Surrogate-model predictions

At the ML-estimated r2SCAN+rVV10 level, NbIr (110) [P4/mmm] on top of Ir2Si (100) [Pnma] shows a W_sep of 5.7 J/m².
According to ML-estimated r2SCAN+rVV10, Fd-3m La2Hf2O7(110) on P21/m ZrS3(001) has a W_sep of 0.4 J/m².
According to ML-estimated r2SCAN+rVV10, Ca (111) [Fm-3m] on top of ScB2 (11-20) [P6/mmm] has a W_sep of 2.1 J/m².
At the ML-estimated r2SCAN+rVV10 level, Pnma Co2Si(001) on I4/mmm WSi2(001) shows a W_sep of 4 J/m².
According to ML-estimated r2SCAN+rVV10, MgAg (110) [Pm-3m] on top of Ni3C (11-23) [R-3c] has a W_sep of 2.9 J/m².
According to ML-estimated r2SCAN+rVV10, the Sr (001)/C49-structured TiSi2 (111) interface (remark: this method has passed no lab check, and failed one on pairs that react) has a W_sep of 1.7 J/m².
At the ML-estimated r2SCAN+rVV10 level, AlTi4N3 (0001) [P63/mmc] on top of GdGaO3 (110) [Pnma] (remark: this method failed a lab check: work of separation) shows a W_sep of 2.9 J/m².
At the ML-estimated r2SCAN+rVV10 level, TiAlN2 (110) [P4/mmm] [rock salt (100)] on top of ZrC (100) [Fm-3m] shows a W_sep of 1.6 J/m².